Rough figures, taken from calculations and perturbed at random.

The approximate DFT-HSE06 functional places the pairing energy (energy released on pairing) for neutral defects for a phosphorus-for-nitrogen substitution next to a silicon-for-gallium substitution in GaN (gallium(III) nitride) at -0.41 eV.
Note that the approximate r2SCAN with hybrid band edges Ec(insulator) - Ec(semiconductor) for the amorphous La0.8Hf0.2O1.6/InGaP2 interface (remark: a learned potential made the glass; this method failed its lab check) is about 2.36 eV.
If you need the ΔG_seg (bulk → GB) for Hf solute in hcp Co at 600 K, approximate DFT-r2SCAN gives about -0.5 eV.
With exchange and correlation described by approximate DFT-r2SCAN, the metastable (+1/+2) charge transition level above the VBM for a fluorine-for-oxygen substitution next to an yttrium-for-tin substitution in tetragonal stannous oxide (remark: F_O–Y_Sn(+2) has rearranged away from the named sites) is about 0.19 eV.
The approximate DFT-r2SCAN result for the migration energy (Em) for three-dimensional transport of ruthenium diffusing interstitially in bixbyite indium sesquioxide (q = +4, unpaired electrons: 2) (remark: The lowest form's or the saddle's largest moves, in the smaller cell and then in HSE06, add up to over 0.8 Å, so HSE06's value is less sure) is about 1.63 eV.
Q: What is the approximate DFT-r2SCAN (-1/+1) charge transition level above the VBM for Ge on La's site next to Y on La's site in hexagonal La2O3 (P-3m1) (remark: Ge_La–Y_La(-1) has rearranged away from the named sites; the host may rearrange around Ge_La–Y_La(-1))? A: 2.74 eV.
Within approximate DFT-r2SCAN, the (-4/-3) charge transition level above the VBM for Ta on Hf's site next to Y on Hf's site in HfO2 (Pca21) (remark: some electrons of Ta_Hf–Y_Hf(-3) may be the host's own; some electrons of Ta_Hf–Y_Hf(-4) may be the host's own) comes to about 4.95 eV.
We consider carbon diffusing interstitially in ZnO (zinc(II) oxide) (q = +4), for which the approximate DFT-r2SCAN upper bound for the barrier height of long-range 3-D migration is 1.37 eV.
With the approximate r2SCAN+rVV10 functional, the work of adhesion W_adh for rigid separation for the 1L-WSSe (S side down)/W(100) interface works out to 1.9 J/m².
The Ec(second layer) - Ec(first layer) for Al0.3125Ga0.6875Sb/InAs0.9375P0.0625 on GaSb(001), according to approximate HSE06 + spin-orbit coupling, is about -1.1 eV.
Approximate HSE06 + spin-orbit coupling electron barrier height shift for the Si-site B impurity in the amorphous overlayer of Ti0.50(Si,Ge)0.50/Si0.5Ge0.5 contact sample #1 (site #2, neighbors Ti ×2, Ge ×3, Si ×2): about 0.15 eV.
For a system consisting of a bilayer with GeI2 on top of BiITe, the approximate r2SCAN+rVV10 with HSE06 band edges Ec(top layer) - Ec(bottom layer) is 1.33 eV.
The approximate DFT-r2SCAN result for the energy of the highest-lying transition state in which the impurity atom moves of diffusion of titanium-site zinc via titanium vacancies in rock-salt titanium monocarbide (remark: The search reached its limit of time before it had tried every likely hop, so a lower path is likelier than usual; The C atoms round a vacancy of Ti can bond to each other in many ways, of which a search meets only some) is about 3.6 eV.
The pairing energy (energy released on pairing) for N(O) (q = +4) + V(Zn) (q = +1) ⇌ (N(O)–V(Zn)) (q = +5) for a nitrogen-for-oxygen substitution next to the zinc vacancy in InGaZnO4 (indium gallium zinc oxide) (#10, an ordered alloy) (remark: the host may rearrange around N_O–v_Zn(+5); N_O–v_Zn(+5) may not be converged; N_O–v_Zn can rearrange into a lower defect; N_O(+4) may not be converged; the host may rearrange around v_Zn(+1); a lower state of v_Zn(+1) may be missing), according to approximate DFT-r2SCAN, is 4.27 eV.
According to approximate HSE06 + spin-orbit coupling, the electron barrier height shift for the Si-site B impurity in the amorphous overlayer of Ti0.50(Si,Ge)0.50/Si0.5Ge0.5 contact sample #1 (site #2, neighbors Ti ×2, Ge ×3, Si ×2) equals about 0.33 eV.
With exchange and correlation described by approximate r2SCAN+rVV10 with HSE06 band edges, the Schottky barrier Φp for PtSn2(111) (Fm-3m)/Cu2WS4(001) (I-42m) (remark: this method failed a lab check: a barrier's change between two metals on one substrate) is about 1.67 eV.
With the approximate DFT-HSE06 functional, the metastable (0/+1) charge transition level below the CBM for C on N's site next to a vacancy of Al in wurtzite AlN (P63mc) (remark: C_N–v_Al(0) can rearrange into a lower defect; C_N–v_Al can rearrange into a lower defect) works out to about 3.31 eV.
The Ec(top layer) - Ec(bottom layer) that approximate r2SCAN+rVV10 with HSE06 band edges assigns to LaOBr on BiOBr is 2.5 eV.
